Values estimated by a neural network for real and hypothetical materials (not simulated directly):

Within ML-r²SCAN+U, Mn₅H₂F₈ (space group No. 12) is found to have an energy change from FM to the most stable non-FM ordering of -29 meV per magnetic atom.

Sr₂ScGaO₅ (space group No. 36) was studied in ML-DFT-r2SCAN, where its vibrational free energy at 298 K equals 29 meV per atom.

Within ML-DFT-r2SCAN, La₃As₂S (space group No. 139) is found to have a reflectance (λ = 633 nm) of 28 %.

Within ML-r²SCAN+rVV10 shifted to the HSE06 gap, Mg₂CdTe₂S (space group No. 36) is found to have a predicted onset–gap separation (E_onset − E_gap) of 0.09 eV.